Machine-learning estimates for materials that may not exist

a film of Sb₃Pb on a-ZrO₂ was studied in ML-r2SCAN (remark: a learned potential made the glass; this method failed a lab check), where its effective work function equals 4.42 eV.

Within ML-r2SCAN+rVV10, 2L-CrOCl (remark: this method failed a lab check) is found to have a work of separation of 0.238 J/m².

Within ML-r2SCAN+rVV10, amorphous Mo70Hf30 oxide (remark: a learned potential made the glass) is found to have a Young's modulus of 54 GPa.

Within ML-r2SCAN, As6 Ga4 Mg7 Pd3 Tl1 (Im-3m, cubic) is found to have a predicted band gap of 0.00 eV.

Within an ML model of the study of a defect (r2SCAN, against HSE06's band edges, with one trapped carrier's self-interaction removed), zinc replacing gallium in Ga2 Se3 (Cc, monoclinic) (remark: further charges may be stable) is found to have a defect's formation energy in mid-gap, under the growth that favours it of 0.18 eV.

Within ML-r2SCAN+rVV10, P-6m2 MoP(0001) on Fm-3m Al(100) (remark: this method failed a lab check) is found to have a work of separation of 4.49 J/m².

Within ML-HSE06, aluminum replacing magnesium in Mg2 S3 Sr1 (P-3m1, trigonal) (remark: further charges may be stable) is found to have a transition level above valence band (0/-1) of 3.24 eV.

In0.3125Al0.6875P/In0.0625Al0.3125Ga0.625P on ZnSe(001) was studied in ML-HSE06+SOC (remark: this method failed a lab check), where its hole barrier from the first layer into the second equals -0.30 eV.